Learned estimates of DFT results for materials that may not exist (not first-principles results).

formula	space group	method	double refraction for 589 nm light
KMnSbO3F3	P2_1/c	ML-r2SCAN+U shifted to the HSE06 gap	0.135